# Output of a DFT surrogate for materials that may not exist

Compound & Space group & Method & Result \\
\hline
RuB2–α-Ga2O3 (0001) interface & - & ML-DFT (r2SCAN) & interfacial energy 0.65 J m-2 \\
Ti4Xe3O10F14 & P-1 & ML-r²SCAN+rVV10 & conduction-band effective mass 4.9 m_0 \\
Sr2Si6B2H3IN12 & P21 & ML-DFT (r2SCAN) & ε(0) 9.5 \\
ZrCo2Al5(101) surface & I4/mmm & ML-DFT (r2SCAN) & specific surface energy 2.04 J m-2 \\